Estimated by a model fitted to DFT

1. monoclinic HfO2, F at a site normally held by O with Nb on the Hf sublattice as its nearest neighbour: ML-HSE06 (remark: shallow levels aren't counted) +1/0 level relative to the VBM 4.12 eV
2. sapphire (Al2O3), Re on Al's site next to interstitial H: estimated HSE06 (remark: shallow levels aren't counted) position of the +1/0 level above the VBM 4.66 eV